Predictions of a model fitted to DFT for real and hypothetical materials:

amorphous Sc79Si21 oxynitride with 14% N by ML-r2SCAN meta-GGA (remark: a learned potential made the glass) -> formation energy -3.15 eV/atom
amorphous (SiO2)0.81(MgO)0.19 by ML-r2SCAN meta-GGA (remark: a learned potential made the glass) -> formation energy -2.91 eV/atom
amorphous (SiO2)0.824(Sc2O3)0.176 by ML-r2SCAN meta-GGA (remark: a learned potential made the glass) -> formation energy -3.11 eV/atom
amorphous As18Sb29Te25Se28 (at.%) by ML-r2SCAN+D3 (remark: a learned potential made the glass) -> formation energy -0.03 eV/atom
amorphous Ga13Ge16Se65S6 (at.%) by ML-r2SCAN+D3 (remark: a learned potential made the glass) -> formation energy -0.26 eV/atom
amorphous Ge40Ga8Si9S43 by ML-r2SCAN+D3 (remark: a learned potential made the glass) -> formation energy -0.24 eV/atom
amorphous Th58S42 (at.%) by ML-r2SCAN+D3 (remark: a learned potential made the glass) -> formation energy -1.81 eV/atom
amorphous Si0.53Ta0.32Sr0.15O1.269N0.494 by ML-r2SCAN meta-GGA (remark: a learned potential made the glass) -> formation energy -2.40 eV/atom
amorphous Ge17As41Se42 (at.%) by ML-r2SCAN+D3 (remark: a learned potential made the glass) -> formation energy -0.03 eV/atom
amorphous Al22Se8S70 (at.%) by ML-r2SCAN+D3 (remark: a learned potential made the glass) -> formation energy -0.46 eV/atom
amorphous Mg0.48Si0.36Sr0.16O1.006N0.236 by ML-r2SCAN meta-GGA (remark: a learned potential made the glass) -> formation energy -2.62 eV/atom
amorphous Ge14Si11Te47Se28 (at.%) by ML-r2SCAN+D3 (remark: a learned potential made the glass) -> formation energy -0.07 eV/atom